Machine-learning estimates, not calculations

wurtzite ZnO, Mo at a Zn site next to an extra, interstitial Ni atom / ML-HSE06 (remark: shallow levels aren't counted) / energy of the +3/+2 transition above the valence band top 0.92 eV
diamond, one Lu atom in place of a host C atom and one Al atom in place of a host C atom side by side / surrogate HSE06 (remark: shallow levels aren't counted) / energy of the +2/+1 transition above the valence band top 0.21 eV
beta-Ga2O3 (space group C2/m), first-neighbour pair formed by the Ti-on-Ga substitution and one H atom in an interstitial position / ML-predicted HSE06 (remark: shallow levels aren't counted) / location of ε(+2/+1) above the valence band edge 3.12 eV
monoclinic HfO2 (space group P21/c), Be_Hf substitution paired with an extra, interstitial C atom / ML-estimated HSE06 (remark: shallow levels aren't counted) / position of the -2/-4 level above the VBM 4.54 eV
diamond cubic Si (space group Fd-3m), Cu on Si's site next to interstitial Na / ML-HSE06 (remark: shallow levels aren't counted) / position of the +1/0 level above the VBM 0.11 eV
Hf0.5Zr0.5O2 in hafnia's polar orthorhombic form, with Hf and Zr in alternate (001) planes, B on Zr's site next to Si on Hf's site / ML-estimated HSE06 (remark: shallow levels aren't counted) / -3/-4 level relative to the VBM 5.53 eV
monoclinic ZrO2, Mn on Zr's site next to Si on Zr's site / ML-HSE06 (remark: shallow levels aren't counted) / E(-2/-3) − E_VBM 4.94 eV
alpha-quartz SiO2, Nb on Si's site next to P on Si's site / estimated HSE06 (remark: shallow levels aren't counted) / thermodynamic charge transition level (+2/+1) from the valence band 3.37 eV
α-Al2O3, Be_Al-Lu_Al complex / ML-predicted HSE06 (remark: shallow levels aren't counted) / ε(+2/+1) above the valence band maximum 0.3 eV
CuAu-I ordered InGaAs2 (space group P-4m2), F on As's site next to Ti on Ga's site, an ordered alloy / ML-predicted HSE06 (remark: shallow levels aren't counted) / +1/-1 level, VBM-referenced 0.63 eV
wurtzite AlN (space group P63mc), Si substituting for Al adjacent to Mn at an interstitial site / surrogate HSE06 (remark: shallow levels aren't counted) / transition level for +4/+3 relative to the VBM 0.21 eV
hexagonal La2O3 (space group P-3m1), Ge replacing a La atom paired with interstitial N / ML-predicted HSE06 (remark: shallow levels aren't counted) / position of the +2/0 level above the VBM 2.39 eV
3C-SiC (space group F-43m), Mn on Si's site next to Sn on Si's site / ML-estimated HSE06 (remark: shallow levels aren't counted) / transition level above valence band (+1/0) 0.95 eV
alpha-Ge, B on the Ge site next to a N atom at an interstitial site / ML-predicted HSE06 (remark: shallow levels aren't counted) / (0/-1) level measured from the valence band maximum 0.69 eV
rutile SnO2, Ca on Sn's site next to Ga on Sn's site / ML-estimated HSE06 (remark: shallow levels aren't counted) / E(+1/0) − E_VBM 0.44 eV
rutile TiO2, I on O's site next to interstitial Cu / estimated HSE06 (remark: shallow levels aren't counted) / +5/+3 thermodynamic level (from VBM) 0.53 eV
InGaZnO4 (space group P2/m), complex of a single Si atom replacing Ga and a single O interstitial at nearest-neighbour separation, an ordered alloy / ML-HSE06 (remark: shallow levels aren't counted) / position of the +2/+1 level above the VBM 0.08 eV
zinc-blende GaAs, one Be atom in an interstitial position and the Se_As substitutional defect side by side / ML-estimated HSE06 (remark: shallow levels aren't counted) / transition level above valence band (+3/+1) 0.46 eV
zinc-blende AlAs, nearest-neighbor pair of a Cr atom at an interstitial site and an Al vacancy / ML-predicted HSE06 (remark: shallow levels aren't counted) / energy of the +1/0 transition above the valence band top 0.35 eV
zinc-blende SiGe (space group F-43m), selenium atom occupying a germanium site next to a missing germanium atom, an ordered alloy / surrogate HSE06 (remark: shallow levels aren't counted) / ε(-1/-2) above the valence band maximum 1.03 eV
bixbyite Sc2O3, Ga on the Sc site paired with an extra, interstitial Cl atom / ML-predicted HSE06 (remark: shallow levels aren't counted) / +1/0 ionization level above the VBM 3.01 eV
rock-salt MgO, nearest-neighbor pair of a fluorine atom at an interstitial site and germanium in place of one magnesium atom / ML-estimated HSE06 (remark: shallow levels aren't counted) / transition level above valence band (+1/-1) 4.61 eV
rutile GeO2, nearest-neighbour configuration of In at a site normally held by Ge and C occupying one O site / ML-HSE06 (remark: shallow levels aren't counted) / transition level above valence band (-1/-2) 2.96 eV
hafnon, HfSiO4, Be on Si's site next to Zn on Si's site / ML-HSE06 (remark: shallow levels aren't counted) / ε(0/-1) above the valence band maximum 1.44 eV
Si2N2O (space group Cmc21), oxygen vacancy next to a Ni_i interstitial / ML-estimated HSE06 (remark: shallow levels aren't counted) / position of the -1/-2 level above the VBM 5.78 eV
zinc-blende ZnTe, Sb on Zn's site next to a vacancy of Te / ML-estimated HSE06 (remark: shallow levels aren't counted) / +3/+2 charge-state transition energy above the VBM 0.33 eV
hexagonal BN, complex of substitutional Cu on the B sublattice and Cu on the B site / ML-HSE06 (remark: shallow levels aren't counted) / ε(0/-1) − E_V 1.68 eV
wurtzite GaN, complex of sulfur replacing a nitrogen atom and the gallium vacancy / ML-HSE06 (remark: shallow levels aren't counted) / thermodynamic -1/-2 level above the valence band 1.89 eV
wurtzite BeO, In atom occupying a Be site next to Nb replacing a Be atom / ML-predicted HSE06 (remark: shallow levels aren't counted) / E(+4/+3) − E_VBM 1.74 eV
fluorite CaF2, complex of a beryllium atom occupying a calcium site and a sodium atom at an interstitial site / estimated HSE06 (remark: shallow levels aren't counted) / transition level above valence band (+2/+1) 0.86 eV